According to ML-r²SCAN+U+rVV10 shifted to the HSE06 gap, trigonal CsYMnBr₆ (P312, trigonal) has a direct absorption edge (α = 10 μm⁻¹) of 5.56 eV. According to ML-DFT-r2SCAN, a (010)-oriented surface of monoclinic BaVO₂(PO₄) (P2₁/c, monoclinic) (from the bulk band edges) has an E_vac − E_CBM of 4.01 eV. According to ML-DFT-r2SCAN, trigonal SrZnSnF₆ (P312, trigonal) has an estimated SOC-corrected minimum direct gap of 4.18 eV. According to ML-r²SCAN+rVV10, monoclinic UTe₂I₂ (C2/m, monoclinic) has a density-of-states mass m_d* for holes of 8.0 mₑ. At the ML-HSE06 with spin–orbit coupling level, the ZnO–AlGaN (Al fraction 0.75) heterointerface, strained to AlN (0001) shows an estimated E_g(ZnO) of 2.37 eV. According to ML-r²SCAN+rVV10, orthorhombic Be₂SiS₄ (Pnma, orthorhombic) (evaluated at temperature T = 300 K) has a heat-capacity-weighted anharmonic linewidth-to-frequency ratio in percent of 0.63. At the ML-r²SCAN+rVV10 level, a neutral Li vacancy in tetragonal Li₂MgGeSe₄ (I4̄, tetragonal) shows a vacancy-induced change in total magnetic moment of 0.725 μ_B. At the ML-HSE06+D3 level, trigonal Be₂₇PoS₂₆ (P3m1, trigonal) shows an average volume per atom of 14.2 A^3/atom.